Formula  Space group  Case  Method  Remark  Result
Cu64O  Amm2  Vac_O^0 center, oxygen chemical potential at its upper limit  ML-DFT (r2SCAN)  -  defect formation energy 2.5 eV
GeB4Se4  I-4  -  ML-r2SCAN+rVV10  -  shear elastic modulus 85 GPa
Zn3Cu12NiPd4  P4/mmm  -  ML-DFT (r2SCAN)  -  estimated band gap 0.0 eV
SiNbOx glass (Si:Nb = 91:9)  -  -  ML-r2SCAN+rVV10  a learned potential made the glass  volumetric mass density 2.4 g/cm³
Rb4CdBr6  R-3c  evaluated at temperature T = 300 K  ML-r2SCAN+U+rVV10  -  lattice thermal conductivity κ_pure of isotopically pure material 0.5 W m⁻¹ K⁻¹
Zn2S3  C2221  -  ML-DFT (r2SCAN)  -  shear elastic modulus 26 GPa
C22H42  P-1  C_H center  ML-r2SCAN with HSE06 band edges  further charges may be stable  (0/1−) thermodynamic transition level above the valence band edge 4.2 eV
RbZr6O6V3  P-31m  -  ML-DFT (r2SCAN)  -  E_form -2.1 eV atom⁻¹
BiSbSe3  P2/m  Bi and Sb on each other's sites, charge: 0  ML-r2SCAN+rVV10  -  site-exchange energy for two neighboring atoms 0.0 eV
amorphous Ga29Ge34Te29Si8  -  -  ML-DFT (r2SCAN)  a learned potential made the glass  ε(0) 19
BaFe2Se3  Pm  Se vacancy, in the growth that favours it most  ML-r2SCAN with HSE06 band edges  further charges may be stable  defect formation energy with EF halfway between the VBM and CBM 1.8 eV
amorphous As27Ge10Se63  -  -  ML-r2SCAN with HSE06's shift  a learned potential made the glass; this method failed a lab check  estimated Tauc gap 1.7 eV
Ce2Pr6Zn15Si12Sn5  Imm2  -  ML-DFT (r2SCAN)  -  plasma frequency 2.1 eV
TaN-terminated ε-TaN-type TaN(0001) covered by Ca(111)  -  -  ML-r2SCAN+rVV10  this method failed a lab check  ideal work of separation (W_sep) 3.0 J/m2
SrTb4Ce4YNi2  P4mm  -  ML-DFT (r2SCAN)  -  E_form -0.1 eV atom⁻¹
film of cubic LaSn3(110) on cubic BaS(100)  -  -  ML-r2SCAN+rVV10 with HSE06 band edges  this method failed a lab check  electron injection barrier 0.4 eV